# Neural-network predictions for possibly hypothetical materials (not first-principles results)

La$_{4}$Pd$_{7}$Pt$_{2}$Au$_{3}$ [R$\bar{3}$] was studied in ML-DFT (r2SCAN), where its ΔE$_{f}$ equals -0.8 eV atom⁻¹.

amorphous 81.3In$_{2}$O$_{3}$–13.1SnO$_{2}$–5.6Ga$_{2}$O$_{3}$ (mol%) was studied in ML-r2SCAN+rVV10 (remark: a learned potential made the glass), where its volumetric mass density equals 6.8 g/cm³.

Within ML-hybrid DFT (HSE06), In4Ge2Se3S6 [P-31m] is found to have a total (electronic + ionic) dielectric constant of 12.

ZrCoBi(100) (F$\bar{4}$3m) on TiN(100) (Fm$\bar{3}$m) was studied in ML-r2SCAN+rVV10 (remark: this method failed a lab check), where its work of separation equals 1.9 J m-2.